Estimates, from a fitted model

For each compound: ML-estimated highest optical mode frequency [cm^-1]; ML-estimated shear modulus G [GPa]; ML-estimated atomic volume [Å³]
K2PdB2 = 1195, 17.1, 22.9
La2MnZnO6 = 666, 63, 11.87
Rb0.05Cs0.95Cl = 115, 9.3, 35.9
Na2Mn3CoO8 (space group P213) = 661, 45.9, 11.11
Ba3PN = 473, 16.7, 29.9
BaGeTi3O9 (space group P-6c2) = 901, 56, 13.19
ErRbSb2O7 = 860, 62, 14.63
Na4BeP2 = 709, 13.4, 23.8